Values estimated by a neural network for real and hypothetical materials (not calculations)

Ac5S2Br9 (space group P-1); ML-r2SCAN; bulk modulus 30 GPa
trigonal MgBr2 (0001) grown on orthorhombic YF3 (101); ML-r2SCAN+rVV10 with HSE06 band edges; valence band discontinuity ΔEv (positive if higher in MgBr2) 2.9 eV